These calculated values have been blurred a little, so none is exact

| Compound | Symmetry | System | Method | Remark | Result |
|---|---|---|---|---|---|
| hexagonal GaN | - | C on N's site next to Fe on Ga's site | approximate HSE06 | - | energy released by the reaction C_N(-1) + Fe_Ga(0) → C_N–Fe_Ga(-1) -0.21 eV |
| monoclinic HfO2 | - | first-neighbour pair formed by substitutional Lu on the Hf site and a single C atom replacing O | approximate HSE06 | the host may rearrange around C_O–Lu_Hf(+5); C_O–Lu_Hf(+5) may not be converged; the host may rearrange around C_O(+6); C_O(+6) may not be converged | pair binding energy at total charge +5 1.78 eV |
| diamond-cubic Ge | - | B_Ge-Sn_Ge pair | approximate HSE06 | - | binding energy (positive if they attract) (B_Ge(-1) + Sn_Ge(0) → B_Ge–Sn_Ge(-1)) 0.11 eV |
| silicon | - | Au_Si-Sn_Si complex | approximate HSE06 | - | energy released by the reaction Au_Si(0) + Sn_Si(0) → Au_Si–Sn_Si(0) 0.26 eV |
| α-quartz SiO2 | - | 1NN complex of the O monovacancy with a single N atom replacing O | approximate HSE06 | N_O–v_O(0) has rearranged away from the named sites | binding energy for all-neutral constituents 1.39 eV |
| zinc-blende AlAs | - | Si_Al-V_Al complex | approximate HSE06 | Si_Al–v_Al can rearrange into a lower defect; v_Al can rearrange into a lower defect | binding energy (positive if they attract) (Fermi level at the conduction band's bottom) 0.99 eV |
| InGaZnO4 | P2/m | nearest-neighbour pair of a single Si atom replacing Ga and an interstitial F atom, an ordered alloy | approximate HSE06 | Si_Ga–F_i(0) can rearrange into a lower defect; Si_Ga–F_i can rearrange into a lower defect; F_i can rearrange into a lower defect | binding energy (positive if they attract) (between neutral defects) 2.04 eV |
| bulk 2H-WSe2 | - | nearest-neighbour pair of substitutional O on the Se site and the O-on-Se substitution | approximate HSE06 | - | Fermi-level-dependent binding energy at the valence band's top 0.73 eV |
| diamond | - | N on C's site next to O on C's site | approximate HSE06 | - | binding energy (positive if they attract) (between neutral defects) 4.24 eV |
| zinc-blende GaP | F-43m | complex of an O_P substitution and a missing Ga atom | approximate HSE06 | v_Ga can rearrange into a lower defect | binding energy in the neutral charge state 2.93 eV |
| corundum (Al2O3) | - | H_i-O_i pair | approximate HSE06 | the host may rearrange around H_i–O_i(-3) | binding energy (positive if they attract) (Fermi level at the conduction band's bottom) -0.41 eV |
| 4H-SiC | - | C vacancy beside O on the C site | approximate HSE06 | - | pair binding energy at total charge +4 -1.53 eV |